Machine-learning estimates, not calculations

Crystal	Method	Remark	Work of separation [J/m²]
tetragonal MnPd (001)/hexagonal WS2 (0001) junction	ML-estimated r²SCAN+rVV10	this method failed a lab check: work of separation	1.11
Fm-3m TiN(100) on Pm-3m RbCaF3(100)	ML-estimated r²SCAN+rVV10	this method failed a lab check: work of separation	1.33
tetragonal Ni3P (110)/cubic CdS (100) junction	ML-estimated r²SCAN+rVV10	this method failed a lab check: work of separation	1.13